Estimated by a model fitted to DFT

Formula & Theory & Remark & Work of separation W$_{sep}$ [J m-2] \\
\hline
Pt$_6$Si$_5$(001)/PbTe(111) & ML-estimated r²SCAN+rVV10 & this method failed a lab check: work of separation & 0.91 \\
RbLuS$_2$(0001)/PbBr$_2$(001) & ML-estimated r²SCAN+rVV10 & - & 0.21 \\
barium nickelate (11$\bar{2}$0) [P6$_3$/mmc] covered by tantalum(110) [Im$\bar{3}$m] & ML-estimated r²SCAN+rVV10 & this method failed a lab check: work of separation & 4.92 \\
film of Au(001) on LaScO$_3$(010) & ML-estimated r²SCAN+rVV10 & this method failed a lab check: a work of adhesion's change between two substrates & 1.23 \\
C2/m Sr2Ru3O10(100) on Pm-3m HfIr3(100) & ML-estimated r²SCAN+rVV10 & - & 2.93 \\
MnAl(201)/Sr(0001) & ML-estimated r²SCAN+rVV10 & - & 1.75 \\
ZnO(10$\bar{1}$0)/NaNO$_3$(10$\bar{1}$4) & ML-estimated r²SCAN+rVV10 & - & 0.81 \\
LaCuO$_3$(01$\bar{1}$2)/BaO(100) & ML-estimated r²SCAN+rVV10 & this method failed a lab check: work of separation & 2.68 \\
film of Ag(001) on Sb$_2$O$_3$(100) & ML-estimated r²SCAN+rVV10 & this method failed a lab check: a work of adhesion's change between two substrates & 0.45 \\
Cu$_3$NbS$_4$(110)/Bi$_2$SiO$_5$(110) & ML-estimated r²SCAN+rVV10 & - & 0.99 \\
Ag$_2$ZnSnS$_4$(001)/ZnAl$_2$Se$_4$(100) & ML-estimated r²SCAN+rVV10 & - & 0.37 \\
PdCoO$_2$(01$\bar{1}$2)/W$_2$C(010) & ML-estimated r²SCAN+rVV10 & - & 3.38 \\